Neural-network predictions for materials that may not exist.

C16H16BSCuO3 [P-1]; ML-r²SCAN+rVV10 shifted to the HSE06 gap; direct absorption at 589 nm 0.0 per μm
BaSn2BrF5 [P4/nmm, #129]; ML-r²SCAN shifted to the HSE06 gap; direct absorption at 589 nm 0.0 per μm